Approximate values: calculated results with some random noise added.

The approximate HSE06 result for the (+2/0) transition level above the valence band of a complex of a P substitutional on Si and interstitial F in zinc-blende SiGe (F-43m, ordered arrangement of the alloy atoms) (remark: P_Si–F_i(+2) can rearrange into a lower defect) is 0.32 eV.
Result for the Rh(O) alloy at 500 K, approximate r²SCAN level, segregation energy at the most favorable site: about -1.56 eV.
The Gibbs energy of GB segregation that approximate r²SCAN assigns to the Pt(Sc) alloy at 500 K is about 0.0 eV.
With approximate HSE06, the (-1/-2) double acceptor level above the valence band for Ga vacancy in wurtzite GaN (P63mc) is about 1.89 eV.
Question: For V_Ag-mediated Ta_Ag diffusion in Ag (Fm-3m, fcc) (remark: The lowest form has the vacancy as far from the guest as the definition allows, so they may repel, and be kept together only by the definition), what is the activation energy for diffusion (E_a) in approximate r²SCAN? Answer: 1.77 eV.
System: C on O's site next to Zr on Hf's site in HfO2 (Pca21); functional: approximate r²SCAN; lowest energy found relative to the nearest-neighbour configuration for defects 4.18 Å apart in charge state -2: 0.30 eV.
[approximate HSE06+SOC] The valence band offset E_v(first layer) − E_v(second layer) for a Si0.0625Ge0.875Sn0.0625/Ge heterostructure grown on Ge(001) is 0.0 eV.
The value we adopt for the approximate r²SCAN Gibbs energy of GB segregation of the Ir(Au) alloy at 800 K is -0.8 eV.
The n-type Schottky barrier height that approximate r²SCAN with HSE06 band edges assigns to MnSi on Si(111), with segregated Ge (remark: this method failed its lab check) is 0.38 eV.
Property: energy of segregation from the germanium interior to the interface; system: Li as an interstitial at the interface of Si0.5Ge0.5 on Ge(001) (1.55×10¹⁴ per cm²) (remark: the alloy is an ordered stand-in); approximate r²SCAN value: -0.09 eV.
Based on approximate r²SCAN (Ansatz, on VASP's structure), the segregation energy ΔE_seg vs. bulk for sulfur in place of germanium at site 6, coordinated to 7 Ti and 2 Si, inside the amorphous Ti0.62(Si,Ge)0.38 layer contacting the Si0.5Ge0.5 substrate (sample 4) is estimated at -2.8 eV.
For a complex of a Ti substitutional on Si and interstitial H in beta-Si3N4 (remark: some electrons of Ti_Si–H_i(-3) may be the host's own), approximate HSE06 gives the binding energy E_b (positive = bound) for Ti_Si (q = -2) + H_i (q = -1) -> (Ti_Si–H_i) (q = -3) as about 0.14 eV.
